Rough figures, taken from calculations and perturbed at random.

Result for migration of the Ag interstitial in diamond-cubic carbon (No. 227, charge state +1), approximate r2SCAN level, ΔE_m for 3D migration: 4.43 eV.
The energy change on moving the impurity from bulk silicon to the interface for the Ge/Si(001) heterojunction with B on an interfacial Ge or Si site (1.69×10¹⁴ per cm²), according to approximate r2SCAN, is -0.21 eV.
Going by approximate r2SCAN, the acceptor ionization energy (0/−1) for C on O's site next to Ge on Al's site in α-Al2O3 (R-3c) should be about 3.85 eV.
For the (+5/+3) charge transition level above the VBM of Hf on Y's site next to N on O's site in cubic Y2O3 (Ia-3) (remark: Hf_Y–N_O(+5) may not be converged), approximate HSE06 yields about 0.34 eV.
In the approximate HSE06 description of V_Si–Oᵢ in 4H-silicon carbide (remark: v_Si–O_i(0) can rearrange into a lower defect; v_Si–O_i can rearrange into a lower defect; v_Si can rearrange into a lower defect), the pairing energy (positive if bound) for neutral defects is 3.27 eV.
Within the approximate HSE06 approximation, the pairing energy (positive if bound) for Al_Si⁻¹ + Oᵢ⁰ -> (Al_Si–Oᵢ)⁻¹ for Al on Si's site next to interstitial O in β-Si3N4 (P63/m) takes the value about 0.29 eV.
With approximate r2SCAN (Ansatz, on VASP's structure), the shift in the Schottky barrier for electrons for phosphorus incorporated in the film on the silicon site surrounded by 6 titanium and 1 silicon atoms (site 13) in sample 8 of silicon contacted with amorphous Ti₀.₅₀Si₀.₅₀ is about -0.01 eV.
The approximate r2SCAN with HSE06 band edges result for the electron barrier height of Zr₂Rh deposited on GaN (0001̄) (remark: this method failed its lab check) is about 0.6 eV.
Method: approximate HSE06; property: pairing energy (positive if bound) for E_F at midgap; structure: Al_Ga–V_Ga in beta-gallium oxide (remark: the host may rearrange around Al_Ga–v_Ga(-2); Al_Ga–v_Ga can rearrange into a lower defect; the host may rearrange around v_Ga(-2); v_Ga can rearrange into a lower defect); value: 0.09 eV.
At the approximate HSE06 level, the metastable (−1/−2) charge transition level below the CBM for N_O–Y_Zr in monoclinic HZO (HfZrO₄) (No. 7, an ordered alloy) is about 3.2 eV.
This section concerns In0.125Ga0.875As/GaAs0.875Sb0.125 on GaAs(001), whose valence band offset E_v(In₀.₁₂₅Ga₀.₈₇₅As) − E_v(GaAs₀.₈₇₅Sb₀.₁₂₅) in approximate HSE06 with spin–orbit coupling is about -0.02 eV.
